All results below come from a machine-learned surrogate that estimates what the named method would give; none is a calculation or measurement. Some random noise has been added.

Checked the estimated HSE06 pair binding energy (neutral charge states, negative if unbound) for the nearest-neighbour pair of the Se-on-O substitution and Sc at an interstitial site in SiO2 (P3221) and got -0.2 eV.
For the Pd-on-Cu substitution next to the Ta interstitial in Cu2O, we find the estimated HSE06 neutral-pair binding energy to be 1.2 eV.
Checked the estimated HSE06 neutral-pair binding energy (positive when the pair is more stable than its separate neutral parts) for rhombohedral LaAlO3 with Ag at an interstitial site sitting right next to the Li_i defect and got 1.1 eV.
Note that the estimated HSE06 binding energy for the defect formed when an empty O lattice site captures interstitial Mn in crystalline InGaZnO4, with Ga and Zn ordered in rows (remark: all defects neutral) is about 1.2 eV.
The pair dissociation energy (energy needed to split the neutral pair into isolated neutral defects) for CdTe (F-43m) with the Mn_i defect sitting right next to Mo at an interstitial site, according to estimated HSE06, is 3.70 eV.
Using estimated HSE06, we find that the binding energy (neutral pair relative to its separate neutral parts, positive if bound) for O at an interstitial site and a single Mn interstitial on neighbouring sites in HfZrO4 is about 4.0 eV.
Using estimated HSE06, we find that the binding energy (drop in energy from two distant neutral defects to one neutral pair) for an extra Ni atom between lattice sites and a single Pt interstitial in adjacent positions in the GeO2 (P42/mnm) lattice is about 0.81 eV.
Modelling the nearest-neighbour pair of Ru at a site normally held by Zr and a single O vacancy in monoclinic ZrO2 with estimated HSE06, one finds that the binding energy (cost of moving the two defects far apart, all species neutral) is about 3.73 eV.
At the estimated HSE06 level, the binding energy (drop in energy from two distant neutral defects to one neutral pair) for the Sn vacancy paired with As substituting for O at nearest-neighbour distance in litharge-type SnO is 1.0 eV.
The estimated HSE06 prediction for the pair binding energy of one S atom in place of a host O atom paired with the F-on-O substitution at nearest-neighbour distance in rutile GeO2 (remark: all defects neutral) is 0.0 eV.
For the defect-pair binding energy for the V_Sb defect directly beside interstitial vanadium in GaSb (F-43m) (remark: all defects neutral), the estimated HSE06 value is 2.5 eV.
